A fitted model's guesses (not first-principles results):

ML-DFT-r2SCAN gives orthorhombic Ta5Mn4Zn7NiAg [Immm, No. 71] a R(450 nm) of 53.5 %. ML-DFT-r2SCAN gives rhombohedral Sc4InCu2Au intermetallic [R-3m, No. 166] a R(450 nm) of 39.1 %. ML-DFT-r2SCAN gives TiGa2 [P6/mmm] a R(450 nm) of 47.4 %. ML-DFT-r2SCAN predicts that tetragonal Ca4SiTe [P4/mmm, No. 123] has a R(450 nm) of 30.3 %.